According to ML-r2SCAN+rVV10, the TiC(110)–Au(001) interface (remark: this method failed a lab check) has a contact angle of 4 degrees.

At the ML-r2SCAN+rVV10 level, Ni(111) on SrF2(110) (fluorite structure) (remark: this method failed a lab check) shows a contact angle of 142 degrees.

According to ML-r2SCAN+rVV10, Cd(0001) on PtCoO2(01−12) (delafossite structure) (remark: this method failed a lab check) has a contact angle of 0 degrees.

According to ML-r2SCAN+rVV10, the 4H-structured SiC(10−10)–Ag(001) interface (remark: this method failed a lab check) has a contact angle of 55 degrees.